Calculated results with some random noise added

With approximate HSE06, we obtain for the Hf_Zr-Sc_Zr pair in monoclinic ZrO2 a transition level above valence band (0/-1) of 0.78 eV.